copper(II) tantalate (P-1, no. 2) / ML-r2SCAN and HSE06 / ionic dielectric constant 10
NaMnF3 (Pm-3m) / ML-r2SCAN+U and HSE06 / ionic dielectric constant 15
Ac2Si2S7 (P41, no. 76) / ML-r2SCAN and r2SCAN+rVV10 / ionic dielectric constant 6
Si2AsS2 (Cc, no. 9) / ML-r2SCAN and r2SCAN+rVV10 / ionic dielectric constant 1.3
LiLa2(CN2)2F3 (C2/c, no. 15) / ML-r2SCAN meta-GGA / ionic dielectric constant 10
MnAs4S7 (C2/m, no. 12) / ML-r2SCAN meta-GGA / ionic dielectric constant 102
K4Ga3Ge3O12I (P-43n, no. 218) / ML-r2SCAN meta-GGA / ionic dielectric constant 3.6
RbBiBr4 (C2/c) / ML-r2SCAN and r2SCAN+rVV10 / ionic dielectric constant 5
Sr5SnTe6 (C2/m) / ML-r2SCAN and r2SCAN+rVV10 / ionic dielectric constant 12
Zn2HfO4 (R3m, no. 160) / ML-r2SCAN and HSE06 / ionic dielectric constant 13
ordered MgSn0.5Ge0.5O3 (Pnma, no. 62) / ML-r2SCAN meta-GGA / ionic dielectric constant 7
cadmium sulphate (Pmn21, no. 31) / ML-r2SCAN meta-GGA / ionic dielectric constant 6